Properties predicted by machine learning for possibly hypothetical materials (not calculations):

When ThSbN (C2/m) is calculated with ML-r²SCAN, the ρ(300 K) is 43 μΩ-cm.

We ran ML-r2SCAN+rVV10 on As63Te23Ge14 glass (remark: a learned potential made the glass) and found that its Young's modulus is 26 GPa.

When BaY2CaO5 (110) (Immm) is calculated with ML-r²SCAN, the VBM depth below vacuum is 4.5 eV.

When Rh2Ge on AlAs(110) is calculated with ML-r²SCAN, the interfacial energy is 0.6 J/m^2.

We ran ML-r²SCAN on Li4Ca3AlPN6 (Cm) and found that its low-frequency dielectric constant is 15.

When Sr2RuPtOF8 (P1) is calculated with ML-r²SCAN (remark: without LO-TO splitting), the top zone-centre optical mode is 747 cm-1.

We ran ML-r2SCAN+rVV10 on the (210) surface of CsClO4 (Pnma) and found that its VBM depth below vacuum is 7.7 eV.

We ran ML-r2SCAN+rVV10 on Sr56Te31S13 glass (remark: a learned potential made the glass) and found that its dens. is 4.4 g/cm³.

When Co(Si2H8Br2)(Si2O4) (C2/c) is calculated with ML-r2SCAN+rVV10 and HSE06, the low-frequency dielectric constant is 4.1.

We ran ML-HSE on Fr2RbMgH5 (Immm) and found that its predicted Eg is 3.3 eV.

When the PbSnO3/Pb0.5Ba0.5HfO3 heterojunction, coherently strained to (001)-oriented PbHfO3 is calculated with an ML model of a dielectric-dependent hybrid with spin–orbit coupling (remark: this method failed a lab check), the conduction-band edge of Ba0.5Pb0.5HfO3 above that of PbSnO3 is 1.4 eV.

When the GaP/AlAs heterojunction, coherently strained to (001)-oriented GaAs is calculated with ML-HSE06 with spin–orbit coupling (remark: this method failed a lab check), the valence-band edge of GaP above that of AlAs is 0.3 eV.

We ran ML-r²SCAN on AgNi deposited on a-HfO2, with 2 interfacial O atoms per nm² (remark: a learned potential made the glass; this method failed a lab check) and found that its effective work function is 4.7 eV.

When Ga(100) on SnS2(0001) is calculated with ML-r2SCAN+rVV10 with HSE06 band edges (remark: this method failed a lab check), the electron Schottky barrier is 0.4 eV.

We ran ML-r²SCAN on Y3Pt4Si4 (100) (Immm) and found that its WF is 4.0 eV.

We ran ML-r2SCAN+rVV10 on the (211) surface of La2ZrSe5 (Pnma) and found that its surface energy per unit area is 0.8 J/m^2.

When crystalline Ta3TiN4 deposited on a-HfO2 is calculated with ML-r²SCAN (remark: a learned potential made the glass; this method failed a lab check), the effective work function is 4.7 eV.

When La3LuO6I (C2/m) is calculated with ML-r²SCAN, the enthalpy of formation is -3.5 eV/atom.

When Cu2MgSiSe2S2 (C2/m) is calculated with ML-DD-r2SCANH with spin-orbit coupling, the predicted Eg is 2.5 eV.

When Mn8IrRhPt6 (110) (Cmcm) is calculated with ML-r²SCAN, the WF is 4.4 eV.

When As4O4 (P2_1/c) is calculated with ML-evGW0, the predicted Eg is 3.6 eV.

We ran ML-r²SCAN on V2O5 (C2) and found that its r2SCAN-calculated ε_inf is 4.7.

When B replacing Se in P2SeS2 (P2_1/c) is calculated with ML-r2SCAN+rVV10 with HSE06 band edges (remark: further charges may be stable), the donor level (+/0) above Ev is 0.5 eV.

We ran ML-r²SCAN on YNiGa (P-62m) and found that its predicted Eg is 0.0 eV.